formula, symmetry, method, G [GPa]
CuAu2Ir6, C2/m, ML-r2SCAN meta-GGA, 106